# Output of a DFT surrogate for possibly hypothetical materials (not simulated directly)

monoclinic Sc$_{2}$Si$_{3}$N$_{6}$ in C2/m, (31-2) facet | ML-r2SCAN | surface energy γ 1.50 J/m^2
orthorhombic Ni$_{3}$Co$_{2}$Nb$_{3}$B$_{6}$ in Cmcm | ML-r2SCAN | K$_{0}$ 279 GPa
MgW in Fd-3m, Mg migration by the vacancy mechanism, path: the easiest | ML-r2SCAN on a learned potential's paths | migration barrier E$_{m}$ 0.42 eV
tetragonal Sn$_{4}$CuPd$_{3}$Ca$_{2}$ in P-4m2 | ML-r2SCAN | predicted band gap 0.00 eV
cubic cesium tellurium chloride (100) grown on cubic barium fluoride (111) | ML-r2SCAN+rVV10 with HSE06 band edges | valence band step from BaF$_{2}$ to Cs$_{2}$TeCl$_{6}$ 3.11 eV
RhGe2 in I4/mcm | ML-r2SCAN, from the Fermi surface | mean plasma frequency 5.64 eV
orthorhombic GaEr$_{3}$S$_{6}$ in Cmc2$_{1}$, (110) facet | ML-r2SCAN (remark: 4f levels left out) | ionisation energy 5.81 eV
crystalline Ni$_{3}$NbN$_{4}$ on top of amorphous alumina | ML-r2SCAN (remark: a learned potential made the glass) | work of adhesion W$_{ad}$ for rigid separation 1.43 J/m^2